La2SnAt2 (space group R-3m) by ML-r2SCAN+rVV10 shifted to the HSE06 gap → long-wavelength refractive index 3.52
Mg2TiWO6 (space group P2_1/c) by ML-r2SCAN+U shifted to the HSE06 gap → long-wavelength refractive index 2.54
Sn2WO6 (space group Cmm2) by ML-r2SCAN+U shifted to the HSE06 gap → long-wavelength refractive index 2.31
Ba5MgTe3Se3 (space group P-1) by ML-r2SCAN+rVV10 shifted to the HSE06 gap → long-wavelength refractive index 2.29
cesium tetrabromothallate (CsTlBr4) (space group P2_12_12_1) by ML-r2SCAN+rVV10 shifted to the HSE06 gap → long-wavelength refractive index 1.94
Ni(HF2)2 (space group Fddd) by ML-r2SCAN+U shifted to the HSE06 gap → long-wavelength refractive index 1.441
magnesium fluoroborate (Mg(BF4)2) (space group C2/c) by ML-r2SCAN+rVV10 shifted to the HSE06 gap → long-wavelength refractive index 1.370
Y6ZnGe2Te14 (space group P3) by ML-r2SCAN shifted to the HSE06 gap → long-wavelength refractive index 3.23
NaScHf2S6 (space group C2/m) by ML-r2SCAN shifted to the HSE06 gap → long-wavelength refractive index 2.47
Cs3Rb5H8 (space group R-3m) by ML-r2SCAN+rVV10 shifted to the HSE06 gap → long-wavelength refractive index 1.67
ZnMn(SO4)2 (space group I-4m2) by ML-r2SCAN+U shifted to the HSE06 gap → long-wavelength refractive index 1.70
Cu2MgV2O8 (space group C2/m) by ML-r2SCAN shifted to the HSE06 gap → long-wavelength refractive index 2.06
AgSn2BiS5 (space group P2_1/m) by ML-r2SCAN+rVV10 shifted to the HSE06 gap → long-wavelength refractive index 3.28
Te32H24P2O14Cr2 (space group I-42m) by ML-r2SCAN+rVV10 shifted to the HSE06 gap → long-wavelength refractive index 2.63
KNaCa2Sn2S6 (space group Pm) by ML-r2SCAN+rVV10 shifted to the HSE06 gap → long-wavelength refractive index 2.31
Fr2GeCl6 (space group P-1) by ML-r2SCAN+rVV10 shifted to the HSE06 gap → long-wavelength refractive index 1.75